Estimates from a network trained on simulations for possibly hypothetical materials:

| Compound | Space group | Theory | Estimated E_g [eV] |
|---|---|---|---|
| Ba2CdTeO6 | Fm-3m | ML-HSE06 hybrid DFT | 2.66 |